Estimates from a network trained on simulations.

ML-r2SCAN meta-GGA predicts that orthorhombic Na2K2ZrPo4 (Pbcn, no. 60) has a formation energy of -0.98 eV atom⁻¹.
ML-r2SCAN meta-GGA predicts that trigonal LiHgSn2P2 (lithium mercury tin phosphide) (P-3m1, no. 164) has a formation energy of -0.15 eV atom⁻¹.
ML-r2SCAN meta-GGA gives orthorhombic intermetallic YMg10In3Ni2 (Cmmm, no. 65) a formation energy of -0.15 eV atom⁻¹.
ML-r2SCAN meta-GGA gives HfTi5In6 (Immm) a formation energy of -0.27 eV atom⁻¹.
ML-r2SCAN meta-GGA predicts that trigonal NaZr3Nb6N6S6 (P-31m, no. 162) has a formation energy of -1.53 eV atom⁻¹.
ML-r2SCAN meta-GGA predicts that tetragonal intermetallic Zr8Ta (I4/mmm, no. 139) has a formation energy of 0.11 eV atom⁻¹.
ML-r2SCAN meta-GGA gives orthorhombic W7Se6S8 (Cmcm, no. 63) a formation energy of -0.77 eV atom⁻¹.
ML-r2SCAN meta-GGA predicts that tetragonal Rh4In2GaAs (rhodium indium gallium arsenide) (P4/mmm, no. 123) has a formation energy of -0.44 eV atom⁻¹.
ML-r²SCAN+rVV10 gives K2PdF5 (Cmcm) a formation energy of -2.36 eV atom⁻¹.
ML-DFT (PBEsol) gives HfTa63Rh64 (Fm-3m) a formation energy of -0.44 eV atom⁻¹.
ML-r2SCAN meta-GGA predicts that trigonal AlRhNpO6 (aluminum rhodium neptunium oxide) (P-31c, no. 163) has a formation energy of -2.47 eV atom⁻¹.
ML-HSE06+D3 predicts that rhombohedral Pb2O2SnTe2Se2S2 (R-3m, no. 166) has a formation energy of -0.57 eV atom⁻¹.
ML-r2SCAN meta-GGA gives tetragonal intermetallic BaCaAg (I4mm, no. 107) a formation energy of -0.16 eV atom⁻¹.
ML-r²SCAN+rVV10 gives monoclinic La6N3Te (P21/m, no. 11) a formation energy of -1.30 eV atom⁻¹.
ML-r2SCAN meta-GGA predicts that tetragonal Y2MgSnN (yttrium magnesium tin nitride) (P4/mmm, no. 123) has a formation energy of -1.07 eV atom⁻¹.
ML-HSE06 hybrid DFT gives triclinic C16H32O4 (P-1, no. 2) a formation energy of -0.29 eV atom⁻¹.